Estimates, from a fitted model

Columns: ML-estimated direct gap [eV]; ML-estimated formation enthalpy [eV/atom]; ML-estimated static permittivity
SmEuTlS3 | 1.37 -1.9 19.5
Ca₃Tc₂H₃Cl₁₁ | 3.34 -1.6 6.2
Eu3Cs2Sn2S8 | 2.01 -1.6 9.8
ordered AlAs₀.₅P₀.₅ | 2.29 -0.71 10.1
SrAl2S4 | 4.96 -1.7 8.6
ZnBiSO | 2.06 -1.0 47.0
Cs₂AgBiBr₀.₄I₅.₆ (space group Fm3̄m, no. 225) | 1.91 -1.0 13.2
BiH6C3Se2I2N (space group C2/c) | 2.46 -0.06 7.9